Estimated by a model fitted to DFT

surrogate HSE06 predicts that O at an interstitial site adjacent to an In atom occupying a Ga lattice site in α-gallium(III) nitride (remark: shallow levels aren't counted) has a trap level E$_t$ − E$_v$ (0/+1) of 0.38 eV.
ML-estimated HSE06 gives an Y atom occupying a Ti lattice site adjacent to an Ag atom occupying a Ti lattice site in rutile titania [P4$_2$/mnm] a binding energy for Ag$_\text{Ti}^{-3}$ + Y$_\text{Ti}^{-1}$ → (Ag$_\text{Ti}$-Y$_\text{Ti}$)$^{-4}$ (> 0 is attractive) of -0.15 eV.
ML-HSE06 predicts that a S atom occupying a N lattice site adjacent to a Mg atom occupying a Si lattice site in β-silicon nitride has a binding energy for Mg$_\text{Si}^{0}$ + S$_\text{N}^{+1}$ → (Mg$_\text{Si}$-S$_\text{N}$)$^{+1}$ (> 0 is attractive) of 1.55 eV.
surrogate HSE06 gives a Zn atom occupying a Ga lattice site adjacent to a Li atom occupying a Ga lattice site in ZB gallium(III) arsenide a binding energy for Li$_\text{Ga}^{0}$ + Zn$_\text{Ga}^{-1}$ → (Li$_\text{Ga}$-Zn$_\text{Ga}$)$^{-1}$ (> 0 is attractive) of 0.12 eV.